Machine-learning estimates, not calculations

{"formula": "fluorite CaF2", "case": "first-neighbour pair formed by Ta at a site normally held by Ca and the As-on-Ca substitution", "xc": "ML-predicted HSE06", "binding energy for As_Ca(-1) + Ta_Ca(+1) → As_Ca–Ta_Ca(0) [eV]": 1.53}